Estimates, from a fitted model

# ML-estimated enthalpy of formation from the elements [eV/at.]; ML-estimated highest phonon frequency [wavenumbers]; ML-estimated bulk modulus K [gigapascals]
HClO$_4$ (space group No. 62) -0.26 2300 13.2
TlAu (space group No. 221) -0.10 100 62
NaCu$_5$ 0.03 270 91
Yb$_5$Si$_3$O$_{13}$ -3.57 970 138
PtO$_4$ -0.24 900 55
YAl4Pt -0.76 360 110
PtSe -0.32 270 104
NaRu$_2$O$_2$N$_4$K$_7$ -0.59 930 33.3
Ca2CoMoO6 -2.52 780 147
GaKS$_2$ (space group No. 122) -1.25 390 33.2
MgH$_8$Br$_2$O$_4$ -1.25 3300 22.9
Hg$_3$Se$_2$IBr -0.40 240 21.5
SbBrO -1.13 550 25.0
WS$_{0.1}$Se$_{1.9}$ -0.64 360 52
YbIO -2.75 450 40.5
BiSn (space group No. 142) -0.06 110 46.0